Ta6S(10-1) (C2/c) on a Ba2In2O5(100) (Ima2) substrate
functional: ML-r2SCAN+rVV10 with HSE06 band edges
remark: this method failed a lab check
n-type Schottky barrier height: -0.04 eV

NdB6(111) (Pm-3m) on a Si2N2O(010) (Cmc21) substrate, fit 2
functional: ML-r2SCAN+rVV10 with HSE06 band edges
remark: this method failed a lab check; 4f levels left out
n-type Schottky barrier height: 3.95 eV